Machine-learning estimates, not calculations

1. alpha-quartz SiO2 (P3221), complex formed by Be on the Si site and P on the O site: ML-HSE06 (remark: shallow levels aren't counted) trap level Et − Ev (0/-) 3.91 eV
2. CuAu-I ordered InGaAs2, complex formed by Ti on the Ga site and Y on the Ga site, ordered alloy: ML-estimated HSE06 complex binding energy (Ti_{Ga}[+] + Y_{Ga}[0] → (Ti_{Ga}–Y_{Ga})[+], energy released on pairing) 0.05 eV
3. beta-Ga2O3 (C2/m), B on Ga's site next to Ca on Ga's site: estimated HSE06 (remark: shallow levels aren't counted) trap depth Ec − Et (+/0) 3.52 eV
4. 3C-SiC (F-43m), Ge on Si's site next to a vacancy of Si: estimated HSE06 (remark: shallow levels aren't counted) trap level Et − Ev (0/-) 1.42 eV
5. Si2N2O (Cmc21), interstitial Co next to interstitial F: surrogate HSE06 (remark: shallow levels aren't counted) trap level Et − Ev (+/0) 1.66 eV
6. GaAs, complex formed by the K interstitial and the vanadium interstitial: ML-estimated HSE06 complex binding energy (K_{i}[+] + vanadium_{i}[2+] → (K_{i}–vanadium_{i})[3+], energy released on pairing) -0.43 eV
7. HfZrO4 (Pc), complex formed by W on the Hf site and the Be interstitial, ordered alloy: estimated HSE06 (remark: shallow levels aren't counted) trap depth Ec − Et (2-/4-) 0.48 eV
8. m-ZrO2, complex formed by S on the O site and Si on the Zr site: ML-estimated HSE06 (remark: shallow levels aren't counted) trap level Et − Ev (8+/6+) 0.24 eV
9. Ge, complex formed by a substitutional Si dopant and the K interstitial: estimated HSE06 complex binding energy (neutral defects, energy released on pairing) 0.03 eV
10. GaN (P63mc), W migration by the interstitial mechanism, wurtzite, charge +1: surrogate HSE06 migration barrier 1.74 eV
11. cubic diamond (C), complex formed by a substitutional Cl dopant and the Na interstitial: ML-HSE06 complex binding energy (Cl_{C}[+] + Na_{i}[+] → (Cl_{C}–Na_{i})[2+], energy released on pairing) -0.05 eV
12. zircon-type HfSiO4, complex formed by Sn on the Si site and the Na interstitial: ML-predicted HSE06 complex binding energy (Sn_{Si}[0] + Na_{i}[+] → (Sn_{Si}–Na_{i})[+], energy released on pairing) 0.2 eV